| formula | space group | theory | result |
|---|---|---|---|
| Rb6FeBi5 | Amm2 | ML-r²SCAN+rVV10 | ωp 0.95 eV |
| BiIn₂La₉ | P4/mmm | ML-r²SCAN | ωp 3.16 eV |
| GaRhNiLa | R3m | ML-r²SCAN | ωp 3.92 eV |
| Y9Ga2Si10Ge2 | Fmmm | ML-r²SCAN | ωp 2.97 eV |
| CuAl₃Sc₂Ba₂ | P2 | ML-r²SCAN, from the Fermi surface | mean plasma frequency 1.93 eV |
| La2Pt5 | C2/m | ML-r²SCAN | ωp 2.77 eV |
| Sc₆CdN₄ | I4/mmm | ML-r²SCAN | Drude plasma frequency calculated with r2SCAN 2.94 eV |
| Mn₃Al₄Ge₉Ru₈ | R3̄m | ML-r²SCAN | ωp 2.51 eV |